Estimated by a model fitted to DFT

Calculations on a C_N substitution paired with Zn in place of one Al atom in wurtzite AlN with ML-HSE06 yield a binding energy (positive if they attract) (C_N(0) + Zn_Al(-1) → C_N–Zn_Al(-1)) of 0.51 eV.